rhombohedral Y7Lu24NbO48 (R-3) | ML-HSE | predicted Eg 1.87 eV
Ni3AgGe3PSe8 (Pmc21) | ML-HSE | predicted Eg 0.86 eV